Machine-learning estimates, not calculations

crystal & theory & remark & interface separation energy [J m⁻²] \\
\hline
cubic tantalum nitride (100)/ScNi2(100) interface & ML-r²SCAN+rVV10 & - & 2.42 \\
triclinic HZO(001) [baddeleyite (001)]/iron diphosphide (010) interface & ML-r²SCAN+rVV10 & - & 1.6 \\
gallium selenide (0001) [P63/mmc]/Sr2SnS4(010) interface & ML-r²SCAN+rVV10 & - & 0.25 \\
Ta2Ni(211)/zinc pyrovanadate (110) interface & ML-r²SCAN+rVV10 & this method failed a lab check: work of separation & 3.19 \\
P4/mmm FeNi(100) on P63/mmc BN(0001) & ML-r²SCAN+rVV10 & this method failed a lab check: work of separation & 0.37 \\
gold(100)/silver sulfate (111) interface & ML-r²SCAN+rVV10 & this method failed a lab check: work of separation & 1.22 \\
indium bismuthide (001)/titanium silicon carbide (0001) interface & ML-r²SCAN+rVV10 & - & 2.68 \\
Fm-3m Be2C(111) on Pnma SrCaSn(100) & ML-r²SCAN+rVV10 & - & 0.65 \\
lead telluride (100)/lutetium oxide (100) interface & ML-r²SCAN+rVV10 & - & 0.67 \\
chromium aluminum carbide (0001)/indium phosphide (111)A interface & ML-r²SCAN+rVV10 & this method failed a lab check: work of separation & 3.32 \\
CuAu(001)/zinc tin arsenide (100) interface & ML-r²SCAN+rVV10 & this method failed a lab check: work of separation & 2.08 \\
NiMnSb(110)/cesium bromide (110) interface & ML-r²SCAN+rVV10 & this method failed a lab check: work of separation & 0.64 \\
P42/mnm RuIn3(101) on Fm-3m SrCl2(110) & ML-r²SCAN+rVV10 & - & 0.56 \\
Pm-3m ZrIr3(111) on P63/mmc Ta4AlC3(0001) & ML-r²SCAN+rVV10 & - & 5.54 \\
tetragonal molybdenum dioxide (101)/diyttrium carbide (0001) interface & ML-r²SCAN+rVV10 & - & 3.4 \\
Fm-3m Na2O(110) on F-43m ZnSe(110) & ML-r²SCAN+rVV10 & - & 1.34 \\